Estimates for ideal, clean interfaces

Q: What does ML-predicted r2SCAN+rVV10 give for an orthorhombic FeAl3Si2(001)/ZrSi2-type HfGe2(010) stack?
A: The interface separation energy is 2.64 J m⁻².

Q: What does ML-predicted r2SCAN+rVV10 give for a Nb(110) coating on In2O3(0001) (corundum structure) (remark: this method failed a lab check: a work of adhesion's change between two substrates)?
A: The work of interfacial separation per unit area is 3.47 J m⁻².